These calculated values have been blurred a little, so none is exact.

Next is I4/mmm Ca4Bi2O(001) on I41/amd LuVO4(110), where approximate r²SCAN+rVV10 with HSE06 band edges puts the conduction offset (film less substrate) at 0.9 eV.
With approximate DFT-HSE06, the segregation energy (from the interior of In0.25Ga0.75As) for selenium occupying the arsenic site at the boundary between the In0.25Ga0.75As layer and the underlying GaAs(001) (1.56×10¹⁴/cm²) is 0.0 eV.
[approximate DFT-r2SCAN] The lowest energy found relative to the nearest pair (charge -1, 4.49 Å apart) for N on O's site next to Sn on Hf's site in monoclinic HfO2 (P21/c) is 0.41 eV.
Checked the approximate DFT-r2SCAN transition level above valence band (+3/+1) for the C_O-Hf_Zr complex in monoclinic ZrO2 and got about 1.74 eV.
Using approximate DFT-r2SCAN, we find that the vacancy formation energy for vacancy-assisted diffusion of substitutional Zr on Ag sites in Ag is about 0.49 eV.
